# Properties predicted by machine learning for known or invented materials (not calculations)

ML-HSE run on Mg4AlSbTe4 (space group Imm2) finished: predicted band gap = 2.43 eV
ML-r²SCAN+U run on Cd2CoO4 (space group Fd-3m) finished: K0 = 146 GPa
ML-HSE run on KAgTlSb (space group R3m) finished: predicted band gap = 0.53 eV
ML-r²SCAN run on SrSi2C4N3O6 (space group P21) finished: CBM effective mass = 12.0 mₑ
ML-r²SCAN run on Co3Bi7O19 (space group P63/m), neutral cobalt vacancy, Co-rich finished: E_f = 5.18 eV
ML-r²SCAN+rVV10 with HSE06 band edges run on I-4 Cu2ZnSnS4(100) with a Fm-3m BaF2(111) overlayer finished: valence band lineup (BaF2 measured from Cu2ZnSnS4) = -3.48 eV
ML-r²SCAN with HSE06 band edges run on RuB2/c-BN(001) (remark: this method failed a lab check) finished: Schottky barrier Φn = 3.00 eV
ML-r²SCAN run on AuCu3/6H-SiC(0001) finished: interface energy E_int = 1.63 J/m^2
ML-HSE06 + SOC run on GaAs0.875P0.125/In0.375Al0.625P0.75Sb0.25 heterojunction, strained to GaAs (110) (remark: this method failed a lab check) finished: valence band lineup (GaAs0.875P0.125 measured from In0.375Al0.625P0.75Sb0.25) = -0.01 eV
ML-r²SCAN+rVV10 with HSE06 band edges run on I4/mmm Ba2ZrO4(001) with a P63mc ZnS(10-10) [4H polytype] overlayer finished: valence band lineup (ZnS measured from Ba2ZrO4) = 0.80 eV
ML-r²SCAN run on Rb2CoBiF7 (space group I-4m2) finished: formation energy per atom = -2.68 eV/atom
ML-r²SCAN run on LaMgCu2Ga2 (space group P-3m1) finished: Drude plasma energy ħΩ_p = 4.77 eV
ML-r²SCAN+rVV10 run on glassy Zn0.48Mg0.26Ga0.16P0.1O1.23 (remark: a learned potential made the glass) finished: mass density = 4.47 g/cc
ML-r²SCAN run on PdSn4 (space group P3121) finished: formation energy per atom = -0.13 eV/atom
ML-r²SCAN+rVV10 with HSE06 band edges run on Pm-3m FeCo(110)/R-3m Ba3Nb2O8(01-12) interface (remark: this method failed a lab check) finished: Schottky barrier Φn = 2.12 eV
ML-r²SCAN+rVV10 with HSE06 band edges run on P63/mcm Sc5Si3(10-10) on P4/mmm K2PdCl4(001) (remark: this method failed a lab check) finished: Schottky barrier Φn = 0.31 eV